Estimates for ideal, clean interfaces

Within surrogate r2SCAN+rVV10, Fm-3m lanthanum antimonide (100) grown on I4_1/amd tin (110) is found to have a work of separation (WoS) of 0.95 J/m2.
Within surrogate r2SCAN+rVV10, I4/mmm NbPd3 (101) grown on Fd-3m ZrW2 (111) is found to have a work of separation (WoS) of 5.46 J/m2.